Surrogate-model predictions for materials that may not exist

ML-r2SCAN gives monoclinic SrAg2IrF8 in P2/m an elastic stiffness C66 of 20.1 GPa.
ML-r2SCAN+rVV10 gives tetragonal AgAuGa2Se4 in I4/m an elastic stiffness C66 of 18.6 GPa.
ML-r2SCAN predicts that monoclinic CuVSiP3 in Cm has an elastic stiffness C66 of 70.0 GPa.
ML-r2SCAN gives tetragonal Y5GaS4 in P4mm an elastic stiffness C66 of 74.8 GPa.
ML-r2SCAN+rVV10 gives triclinic MgPbF4 in P1 an elastic stiffness C66 of 32.6 GPa.
ML-r2SCAN gives tetragonal YNi3Ge7Ru2C in P4mm an elastic stiffness C66 of 78.1 GPa.
ML-r2SCAN gives Ni3Mn2Al in P4/mmm an elastic stiffness C66 of 111.2 GPa.
ML-r2SCAN gives tetragonal Pd2FeAl3 in P4/mmm an elastic stiffness C66 of 104.9 GPa.
ML-r2SCAN+U predicts that tetragonal manganous chloride in P42/m has an elastic stiffness C66 of 17.1 GPa.
ML-r2SCAN gives tetragonal TaZr2Pd3 in P4/mmm an elastic stiffness C66 of 32.5 GPa.
ML-r2SCAN predicts that tetragonal Y2Al3Co6Ag2Sn in P4/nmm has an elastic stiffness C66 of 56.6 GPa.
ML-r2SCAN gives TcAu3Ga2 in P4/mmm an elastic stiffness C66 of 39.6 GPa.
ML-r2SCAN gives orthorhombic HfZrRh2 in Amm2 an elastic stiffness C66 of 78.7 GPa.
ML-r2SCAN gives Ba2AuGa4Al3 in P-4m2 an elastic stiffness C66 of 31.4 GPa.
ML-r2SCAN+rVV10 predicts that triclinic La6CuBiCSe8 in P1 has an elastic stiffness C66 of 28.3 GPa.
ML-r2SCAN predicts that Sr2InGe4Zn3 in P-4m2 has an elastic stiffness C66 of 26.2 GPa.
ML-r2SCAN predicts that tetragonal HfTi2As2 in P4/mbm has an elastic stiffness C66 of 84.0 GPa.
ML-r2SCAN+rVV10 predicts that monoclinic Ac4SiTeSe2 in P2/m has an elastic stiffness C66 of 33.7 GPa.
ML-r2SCAN predicts that monoclinic Ca3Y12Al7Ag2Au2 in P21 has an elastic stiffness C66 of 37.0 GPa.
ML-r2SCAN gives tetragonal K3O(GaO2) in I4cm an elastic stiffness C66 of 19.9 GPa.
ML-r2SCAN predicts that monoclinic Zr3Ni2Rh2S4 in Pm has an elastic stiffness C66 of 58.6 GPa.
ML-r2SCAN gives orthorhombic Y10Si2NiIr12Ru in Amm2 an elastic stiffness C66 of 63.0 GPa.
ML-r2SCAN predicts that K3Au7 in Cmmm has an elastic stiffness C66 of 18.1 GPa.
ML-r2SCAN gives orthorhombic Sr14GaAg18Pd7Pt2 in Cmmm an elastic stiffness C66 of 21.2 GPa.
ML-r2SCAN predicts that orthorhombic YRhGa in Pnma has an elastic stiffness C66 of 28.0 GPa.
ML-r2SCAN gives tetragonal Y8InGe5 in I-4 an elastic stiffness C66 of 35.9 GPa.
ML-r2SCAN gives orthorhombic ZrTiNi in Pnma an elastic stiffness C66 of 50.4 GPa.
ML-r2SCAN gives orthorhombic BaRhIn2 in Cmcm an elastic stiffness C66 of 18.4 GPa.
ML-r2SCAN predicts that BaY2PtO5 in P4/mbm has an elastic stiffness C66 of 81.0 GPa.
ML-r2SCAN gives GeCo6Mn2 in C2/m an elastic stiffness C66 of 119.7 GPa.
ML-r2SCAN gives tetragonal Ca3YMn3Al10 in P4mm an elastic stiffness C66 of 57.8 GPa.
ML-r2SCAN predicts that monoclinic Hf2Zr4Ni5Te in Pm has an elastic stiffness C66 of 55.3 GPa.